{"formula": "trigonal TcAgLiF6", "sg": "P-31c, No. 163", "xc": "ML-r²SCAN", "optical anisotropy Δn": 0.030}
{"formula": "cubic MgF2", "sg": "Fm-3m, No. 225", "case": "missing F atom (v_F)", "xc": "ML-HSE06", "remark": "further charges may be stable", "transition level ε(0/-1) measured down from the CBM [eV]": 1.16}
{"formula": "tetragonal AlCeCaO4", "sg": "I4mm, No. 107", "xc": "ML-r2SCAN+U shifted to the HSE06 gap", "589 nm refractive index": 1.99}
{"formula": "monoclinic GaSrH5", "sg": "C2/c, No. 15", "xc": "ML-r2SCAN+U", "vib. free energy (1000 K) [meV atom⁻¹]": -80}
{"formula": "tetragonal Au4CaSi3", "sg": "P4/mmm, No. 123", "xc": "ML-r²SCAN", "Young's modulus E [GPa]": 68}
{"formula": "Sr2TiPd3Sb4", "sg": "P-4m2", "xc": "ML-r²SCAN", "DOS at EF [per eV per atom]": 0.351}
{"formula": "orthorhombic Tb3Zn3SiNi2", "sg": "Cmme, No. 67", "xc": "ML-r²SCAN", "ratio of bulk to shear moduli (K/G)": 2.26}
{"formula": "hexagonal GaPt", "sg": "P63/mmc, No. 194", "xc": "ML-r²SCAN", "visible light transmission (VLT) through a 10 nm film [%]": 31.1}